Output of a DFT surrogate for known or invented materials (not first-principles results):

Task: estimate the ML-HSE06 + SOC result for a SiGe (Ge fraction 0.03125)/InAlAs (In fraction 0.125) heterostructure, (001) orientation, at the in-plane lattice constant of Ge (remark: this method failed a lab check).
Answer: ΔEv (Si₀.₉₆₈₇₅Ge₀.₀₃₁₂₅ relative to In₀.₁₂₅Al₀.₈₇₅As) 0.37 eV

Task: estimate the ML-HSE06 + SOC result for In0.125Ga0.875As/In0.5Al0.5As0.0625P0.9375 on InP(001) (remark: this method failed a lab check).
Answer: ΔEv (In₀.₁₂₅Ga₀.₈₇₅As relative to In₀.₅Al₀.₅As₀.₀₆₂₅P₀.₉₃₇₅) 0.65 eV

Q: What does ML-HSE06 + SOC give for In0.125Ga0.875Sb/GaAs0.4375Sb0.5625 on In0.75Al0.25As(001) (remark: this method failed a lab check)?
A: The ΔEv (In₀.₁₂₅Ga₀.₈₇₅Sb relative to GaAs₀.₄₃₇₅Sb₀.₅₆₂₅) is 0.34 eV.

Task: estimate the ML-HSE06 + SOC result for Al0.4375Ga0.5625Sb/In0.6875Ga0.3125As0.6875Sb0.3125 on GaAs0.1875Sb0.8125(001) (remark: this method failed a lab check).
Answer: ΔEv (Al₀.₄₃₇₅Ga₀.₅₆₂₅Sb relative to In₀.₆₈₇₅Ga₀.₃₁₂₅As₀.₆₈₇₅Sb₀.₃₁₂₅) 0.18 eV

Q: What does ML-HSE06 + SOC give for AlAs0.75P0.25/MgS0.5625Se0.1875Te0.25 on In0.9375Ga0.0625P(110) (remark: this method failed a lab check)?
A: The ΔEv (AlAs₀.₇₅P₀.₂₅ relative to MgS₀.₅₆₂₅Se₀.₁₈₇₅Te₀.₂₅) is 0.99 eV.

Q: What does ML-HSE06 + SOC give for an In₀.₂₅Al₀.₅₆₂₅Ga₀.₁₈₇₅As₀.₀₆₂₅P₀.₉₃₇₅/Al₀.₅Ga₀.₅As₀.₆₈₇₅P₀.₃₁₂₅ heterostructure, (001) orientation, at the in-plane lattice constant of Al₀.₆₂₅In₀.₃₇₅Sb (remark: this method failed a lab check)?
A: The ΔEv (In₀.₂₅Al₀.₅₆₂₅Ga₀.₁₈₇₅As₀.₀₆₂₅P₀.₉₃₇₅ relative to Al₀.₅Ga₀.₅As₀.₆₈₇₅P₀.₃₁₂₅) is -0.22 eV.

Task: estimate the ML-HSE06 + SOC result for an InGaP (In fraction 0.5)/InGaAs (In fraction 0.375) heterostructure, (001) orientation, at the in-plane lattice constant of GaAs₀.₉₃₇₅P₀.₀₆₂₅ (remark: this method failed a lab check).
Answer: ΔEv (In₀.₅Ga₀.₅P relative to In₀.₃₇₅Ga₀.₆₂₅As) -0.64 eV

Task: estimate the ML-HSE06 + SOC result for a HgMgSe (Hg fraction 0.6875)/CdSSe (Se fraction 0.4375) heterostructure, (001) orientation, at the in-plane lattice constant of InP (remark: this method failed a lab check).
Answer: ΔEv (Hg₀.₆₈₇₅Mg₀.₃₁₂₅Se relative to CdS₀.₅₆₂₅Se₀.₄₃₇₅) 0.50 eV

Task: estimate the ML-HSE06 + SOC result for an Al₀.₁₈₇₅Ga₀.₈₁₂₅P₀.₈₇₅Sb₀.₁₂₅/AlGaP (Al fraction 0.5625) heterostructure, (001) orientation, at the in-plane lattice constant of GaAs (remark: this method failed a lab check).
Answer: ΔEv (Al₀.₁₈₇₅Ga₀.₈₁₂₅P₀.₈₇₅Sb₀.₁₂₅ relative to Al₀.₅₆₂₅Ga₀.₄₃₇₅P) 0.46 eV

Task: estimate the ML-HSE06 + SOC result for Si0.125Ge0.875/Si0.53125Ge0.46875 on Si0.75Ge0.25(110) (remark: this method failed a lab check).
Answer: ΔEv (Si₀.₁₂₅Ge₀.₈₇₅ relative to Si₀.₅₃₁₂₅Ge₀.₄₆₈₇₅) 0.44 eV

Q: What does ML-HSE06 + SOC give for a ZnCdSe (Zn fraction 0.375)/Cd₀.₃₇₅Mg₀.₆₂₅S₀.₈₇₅Te₀.₁₂₅ heterostructure, (001) orientation, at the in-plane lattice constant of GaSb (remark: this method failed a lab check)?
A: The ΔEv (Zn₀.₃₇₅Cd₀.₆₂₅Se relative to Cd₀.₃₇₅Mg₀.₆₂₅S₀.₈₇₅Te₀.₁₂₅) is 0.34 eV.

Task: estimate the ML-HSE06 + SOC result for In0.5625Ga0.4375As/In0.875Ga0.125As0.3125P0.6875 on InP(110) (remark: this method failed a lab check).
Answer: ΔEv (In₀.₅₆₂₅Ga₀.₄₃₇₅As relative to In₀.₈₇₅Ga₀.₁₂₅As₀.₃₁₂₅P₀.₆₈₇₅) 0.28 eV

Task: estimate the ML-HSE06 + SOC result for a Hg₀.₃₇₅Zn₀.₆₂₅S₀.₆₂₅Se₀.₃₇₅/InGaP (In fraction 0.625) heterostructure, (001) orientation, at the in-plane lattice constant of GaAs (remark: this method failed a lab check).
Answer: ΔEv (Hg₀.₃₇₅Zn₀.₆₂₅S₀.₆₂₅Se₀.₃₇₅ relative to In₀.₆₂₅Ga₀.₃₇₅P) -0.37 eV

Task: estimate the ML-HSE06 + SOC result for an InGaAs (In fraction 0.8125)/AlAsSb (Sb fraction 0.5625) heterostructure, (110) orientation, at the in-plane lattice constant of GaAs₀.₆₂₅P₀.₃₇₅ (remark: this method failed a lab check).
Answer: ΔEv (In₀.₈₁₂₅Ga₀.₁₈₇₅As relative to AlAs₀.₄₃₇₅Sb₀.₅₆₂₅) 0.01 eV

Task: estimate the ML-HSE06 + SOC result for a CdZnO (Cd fraction 0.125)/InAlN (In fraction 0.0625) heterostructure, (0001) orientation, at the in-plane lattice constant of GaN (remark: this method failed a lab check).
Answer: ΔEv (Cd₀.₁₂₅Zn₀.₈₇₅O relative to In₀.₀₆₂₅Al₀.₉₃₇₅N) 0.69 eV

Q: What does ML-HSE06 + SOC give for an In₀.₀₆₂₅Al₀.₉₃₇₅As₀.₁₈₇₅Sb₀.₈₁₂₅/InAs heterostructure, (001) orientation, at the in-plane lattice constant of InAs (remark: this method failed a lab check)?
A: The ΔEv (In₀.₀₆₂₅Al₀.₉₃₇₅As₀.₁₈₇₅Sb₀.₈₁₂₅ relative to InAs) is 0.16 eV.

Q: What does ML-HSE06 + SOC give for a Hg₀.₂₅Zn₀.₇₅S₀.₀₆₂₅Te₀.₉₃₇₅/InP heterostructure, (001) orientation, at the in-plane lattice constant of InP (remark: this method failed a lab check)?
A: The ΔEv (Hg₀.₂₅Zn₀.₇₅S₀.₀₆₂₅Te₀.₉₃₇₅ relative to InP) is 0.73 eV.

Task: estimate the ML-HSE06 + SOC result for an InP/HgSe heterostructure, (001) orientation, at the in-plane lattice constant of ZnS₀.₀₆₂₅Se₀.₉₃₇₅ (remark: this method failed a lab check).
Answer: ΔEv (InP relative to HgSe) -0.35 eV

Task: estimate the ML-HSE06 + SOC result for a GaN/In₀.₁₈₇₅Al₀.₃₁₂₅Ga₀.₅N heterostructure, (101̄0) orientation, at the in-plane lattice constant of ZnO (remark: this method failed a lab check).
Answer: ΔEv (GaN relative to In₀.₁₈₇₅Al₀.₃₁₂₅Ga₀.₅N) 0.06 eV

Q: What does ML-HSE06 + SOC give for an InAs/AlGaSb (Al fraction 0.9375) heterostructure, (001) orientation, at the in-plane lattice constant of GaSb (remark: this method failed a lab check)?
A: The ΔEv (InAs relative to Al₀.₉₃₇₅Ga₀.₀₆₂₅Sb) is -0.23 eV.

Q: What does ML-HSE06 + SOC give for a SiGe (Ge fraction 0.75)/AlGaP (Al fraction 0.5) heterostructure, (001) orientation, at the in-plane lattice constant of Si₀.₅₉Ge₀.₄₁ (remark: this method failed a lab check)?
A: The ΔEv (Si₀.₂₅Ge₀.₇₅ relative to Al₀.₅Ga₀.₅P) is 1.11 eV.

Q: What does ML-HSE06 + SOC give for a MgSeTe (Te fraction 0.25)/InAlAs (In fraction 0.75) heterostructure, (001) orientation, at the in-plane lattice constant of GaSb (remark: this method failed a lab check)?
A: The ΔEv (MgSe₀.₇₅Te₀.₂₅ relative to In₀.₇₅Al₀.₂₅As) is -1.17 eV.

Task: estimate the ML-HSE06 + SOC result for MgSe0.5Te0.5/MgS0.875Te0.125 on Zn0.52Cd0.48Se(001) (remark: this method failed a lab check).
Answer: ΔEv (MgSe₀.₅Te₀.₅ relative to MgS₀.₈₇₅Te₀.₁₂₅) 0.79 eV

Q: What does ML-HSE06 + SOC give for AlAs0.75P0.25/Al0.0625Ga0.9375As0.625Sb0.375 on In0.125Ga0.875As(001) (remark: this method failed a lab check)?
A: The ΔEv (AlAs₀.₇₅P₀.₂₅ relative to Al₀.₀₆₂₅Ga₀.₉₃₇₅As₀.₆₂₅Sb₀.₃₇₅) is -1.11 eV.

Q: What does ML-HSE06 + SOC give for a SiGe (Ge fraction 0.15625)/Zn₀.₅Cd₀.₅S₀.₁₂₅Se₀.₆₂₅Te₀.₂₅ heterostructure, (110) orientation, at the in-plane lattice constant of InP (remark: this method failed a lab check)?
A: The ΔEv (Si₀.₈₄₃₇₅Ge₀.₁₅₆₂₅ relative to Zn₀.₅Cd₀.₅S₀.₁₂₅Se₀.₆₂₅Te₀.₂₅) is 0.68 eV.

Q: What does ML-HSE06 + SOC give for an AlGaAs (Al fraction 0.625)/MgSe heterostructure, (001) orientation, at the in-plane lattice constant of GaAs (remark: this method failed a lab check)?
A: The ΔEv (Al₀.₆₂₅Ga₀.₃₇₅As relative to MgSe) is 1.60 eV.

Q: What does ML-HSE06 + SOC give for an AlAs₀.₃₇₅P₀.₃₇₅Sb₀.₂₅/AlGaAs (Al fraction 0.125) heterostructure, (001) orientation, at the in-plane lattice constant of InP (remark: this method failed a lab check)?
A: The ΔEv (AlAs₀.₃₇₅P₀.₃₇₅Sb₀.₂₅ relative to Al₀.₁₂₅Ga₀.₈₇₅As) is -0.30 eV.

Q: What does ML-HSE06 + SOC give for an InGaAs (In fraction 0.375)/AlGaAs (Al fraction 0.125) heterostructure, (001) orientation, at the in-plane lattice constant of In₀.₃₁₂₅Ga₀.₆₈₇₅As (remark: this method failed a lab check)?
A: The ΔEv (In₀.₃₇₅Ga₀.₆₂₅As relative to Al₀.₁₂₅Ga₀.₈₇₅As) is 0.01 eV.

Task: estimate the ML-HSE06 + SOC result for an InP/InGaAs (In fraction 0.125) heterostructure, (001) orientation, at the in-plane lattice constant of AlAs₀.₂₅P₀.₇₅ (remark: this method failed a lab check).
Answer: ΔEv (InP relative to In₀.₁₂₅Ga₀.₈₇₅As) -0.36 eV

Q: What does ML-HSE06 + SOC give for a SiGe (Ge fraction 0.84375)/SiGe (Ge fraction 0.3125) heterostructure, (001) orientation, at the in-plane lattice constant of Si₀.₅₆₂₅Ge₀.₄₃₇₅ (remark: this method failed a lab check)?
A: The ΔEv (Si₀.₁₅₆₂₅Ge₀.₈₄₃₇₅ relative to Si₀.₆₈₇₅Ge₀.₃₁₂₅) is 0.51 eV.

Q: What does ML-HSE06 + SOC give for Hg0.5Cd0.5Te/Zn0.5Mg0.5Te on CdTe(001) (remark: this method failed a lab check)?
A: The ΔEv (Hg₀.₅Cd₀.₅Te relative to Zn₀.₅Mg₀.₅Te) is 0.47 eV.

Task: estimate the ML-HSE06 + SOC result for GaAs0.4375P0.5625/InAs0.625P0.375 on GaAs(001) (remark: this method failed a lab check).
Answer: ΔEv (GaAs₀.₄₃₇₅P₀.₅₆₂₅ relative to InAs₀.₆₂₅P₀.₃₇₅) -0.30 eV